# Machine-learning estimates (not simulated directly)

With ML-r2SCAN+rVV10 with HSE06 band edges, we obtain for the 1L Sb$_2$Te$_3$/Ag (110) interface (remark: this method failed a lab check) a Schottky barrier height for electrons of -0.32 eV.
Calculations on the 1L GeS/Cr (110) interface with ML-r2SCAN+rVV10 with HSE06 band edges (remark: this method failed a lab check) yield a Schottky barrier height for electrons of 1.16 eV.